These calculated values have been blurred a little, so none is exact

Al2O3 (C2/m), interstitial Au in the +1 charge state, θ-phase
functional: approximate HSE06
migration barrier (along [0 1 0]): 0.4 eV